Calculated results with some random noise added

Within approximate HSE06, the 1NN complex of As on the Si sublattice with Hf at a site normally held by Si in α-quartz SiO2 is found to have an energy gain upon As_Si(+1) + Hf_Si(0) → As_Si–Hf_Si(+1) of 0.18 eV. The complex formed by a vanadium atom occupying a silicon lattice site and the carbon self-interstitial in 4H-SiC was studied in approximate DFT-HSE06, where its complex binding energy (Fermi energy at the conduction band edge, positive = bound) equals 1.17 eV.